README: all listed values are machine-learned estimates of what the stated method would give and should not be cited as calculations or measurements. Some random noise has been added.

The neutral-state binding energy obtained with ML-HSE06 for a single boron atom replacing Te next to arsenic on the Mo sublattice in monolayer MoTe₂ is about 1.0 eV.
Going by ML-HSE06, the complex binding energy (neutral pair from neutral constituents, > 0 is attractive) for a pair made of zinc-site magnesium and tellurium-site nitrogen (Mg_{Zn}–N_{Te}) in cubic ZnTe should be 1.1 eV.
System: the complex formed by an As dopant on an O site and a Sc dopant on a Zr site in zircon-type ZrSiO4; functional: ML-HSE06; binding energy (positive if they attract) (between neutral defects): 1.7 eV.
ML-HSE06 complex binding energy for neutral defects (energy released on pairing) for a pair made of a N vacancy and a Nb interstitial in c-boron nitride: 7.5 eV.
System: Si on Te's site next to interstitial Ag in zinc-blende CdTe (F-43m); functional: ML-HSE06; association energy (energy cost of separating the pair) for neutral pair from neutral constituents: 1.3 eV.
If ML-HSE06 is used for the Ba(Al)–Mg(Al) pair in θ-Al₂O₃ (C2/m, #12), the resulting binding energy E_b (isolated defects minus complex) for neutral defects is 0.4 eV.
Modelling Re on Ga's site next to Ti on Ga's site in wurtzite GaN (P63mc) with ML-HSE06, one finds that the binding energy of the complex (neutral pair from neutral constituents, > 0 is attractive) is 0.3 eV.
Our ML-HSE06 estimate of the association energy (neutral defects, isolated defects minus complex) for a nearest-neighbor B_Sn–Cl_O pair in cassiterite (SnO₂) is 4.2 eV.
Question: For a complex of substitutional Ru on the Sn site and an interstitial Ru atom in cassiterite (SnO2), what is the complex binding energy for neutral pair from neutral constituents (energy cost of separating the pair) in ML-HSE06? Answer: about 2.6 eV.
Entry for the (Pd_i–Li_Sn) defect complex in cassiterite (SnO2): ML-HSE06 binding energy (positive if they attract) (between neutral defects) = about 6.7 eV.
If you need the complex binding energy (sum of the two neutral formation energies minus that of the neutral pair) for monolayer MoS₂ with antimony on the S sublattice sitting right next to an added hafnium atom on top of the layer, ML-HSE06 gives about -0.1 eV.
When a S interstitial paired with a Ni interstitial in bixbyite In2O3 is treated with ML-HSE06, the association energy for neutral defects (positive means attraction) is 2.39 eV.
For Y on Al's site next to interstitial Co in theta-Al2O3 (C2/m), we find the ML-HSE06 binding energy Eb (isolated defects minus complex) for neutral pair from neutral constituents to be 0.5 eV.
For the binding energy (isolated defects minus complex) for neutral defects for a defect pair of Te-site H and a Ni interstitial (H_{Te}–Ni_{i}) in cadmium telluride, the ML-HSE06 value is 1.19 eV.
